- Sm4Ti2O7S3 (space group I41/amd): ML-r2SCAN (remark: without LO-TO splitting) highest Γ-point phonon frequency 841 cm-1
- trigonal SiBiSb3As3W4(10-10) surface (space group No. 157): ML-r2SCAN workfunction 4.57 eV
- orthorhombic cobalt tantalate (CoTa2O6) (space group No. 62), interstitial cobalt (Co_{i}) diffusion, ion charge: 2, path: the easiest: ML-r²SCAN on a learned potential's paths E_mig 1.89 eV
- hexagonal intermetallic Zr2Mg3Pb3(10-10) surface (space group No. 193): ML-r2SCAN γ_surf 0.71 J m-2
- cubic magnesium scandium selenide (MgSc2Se4) (space group No. 227), (111) facet: ML-r²SCAN+rVV10 γ_surf 0.82 J m-2
- rhombohedral yttrium indium telluride YInTe3 (space group No. 160): ML-HSE06 estimated band gap Eg 1.06 eV
- non-crystalline Al–Sr–O (33 at.% Al, 8.8 at.% Sr and 58.2 at.% O): ML-r2SCAN (remark: a learned potential made the glass) static dielectric constant ε0 9.2
- W2NbSi5 (space group Cmcm), (101) surface: ML-r2SCAN workfunction 4.59 eV